Output of a DFT surrogate for materials that may not exist

compound, space group, system, functional, H2O adsorption energy (HSE06+D4) [eV]
monoclinic Pd4Ac4La, C2/m, (001) face, an ML model of the study of adsorption in HSE06+D4 (starting from r2SCAN's structures), -0.85